Surrogate-model predictions

WSe2 in P63/mmc, As migration by the interstitial mechanism, bulk 2H, charge +3 | estimated r2SCAN | migration barrier: 1.44 eV